ML-r²SCAN with hybrid band edges predicts that amorphous Ta0.9Si0.1O2.45 on Si3Ge (remark: a learned potential made the glass; this method failed a lab check) has an electron barrier of 0.82 eV.
ML-hybrid DFT (HSE06) gives O_i in nickel tungstate (NiWO4) in I4_1/a, tetragonal (remark: further charges may be stable) a transition level above valence band (+1/0) of 1.03 eV.
ML-DFT (r2SCAN) gives Al2O3 covered by crystalline Pd3Zr, with 4.5 interfacial O atoms per nm² (remark: a learned potential made the glass; this method failed a lab check) an effective work function of 4.84 eV.
ML-r²SCAN and r²SCAN+rVV10 predicts that Fr1 Se1 in I4/mcm, tetragonal has an electronic permittivity of 3.81.
ML-r²SCAN+rVV10 gives Hg2 Mg1 Se2 Te1 (310) in Cmc2_1, orthorhombic a surface energy of 0.32 J/m2.
ML-r²SCAN+rVV10 predicts that Ge3 Mg5 Sn1 Te1 (011) in C222_1, orthorhombic has an ionization energy of 4.29 eV.
ML-r²SCAN+rVV10 predicts that a-Si-Ca-O-N (cation ratio Si:Ca = 52:48, N/(N+O) = 0.59) (remark: a learned potential made the glass) has a density of 2.95 g/cm³.
an ML model of the study of adsorption in HSE06+D4 (starting from r²SCAN's structures) gives the (100) face of ruthenium monosilicide (RuSi) in P2_13, cubic an adsorption energy of C by HSE06+D4 of 2.71 eV.
ML-r²SCAN+rVV10 predicts that AcCoCuB15Sb12As6 in Pm has a bulk modulus of 93 GPa.
ML-r²SCAN+rVV10 gives As3 Br13 Cl5 Cs5 Th1 in I4mm, tetragonal a hole mass of 1.25 m_e.
ML-r²SCAN+rVV10 with HSE06 band edges gives F_Te in copper vanadium telluride (Cu3VTe4) in P-43m, cubic (remark: further charges may be stable) a transition level above valence band (+1/0) of 0.31 eV.
ML-r²SCAN+rVV10 with HSE06 band edges gives a NaCl-type PaN(100) contact on orthorhombic ZnAs(100) (remark: this method failed a lab check) an electron barrier of 0.68 eV.
ML-r²SCAN with HSE06 band edges predicts that Sb_Se in Ag3 P1 Se4 in Pmn2_1, orthorhombic (at the defect's most favorable μ limit) (remark: further charges may be stable) has a formation energy with Fermi level in mid gap of 1.66 eV.
ML-hybrid DFT (HSE06) gives C28H24CoN18 in P-1, triclinic a predicted band gap of 3.65 eV.
ML-r²SCAN+rVV10 gives a neutral O vacancy in BaSrLaBiO6 in P-1 (O-rich) a defect formation energy of 2.63 eV.
ML-r²SCANh gives Na3 Nb1 O9 Ta2 in Pnma, orthorhombic an electronic permittivity of 4.39.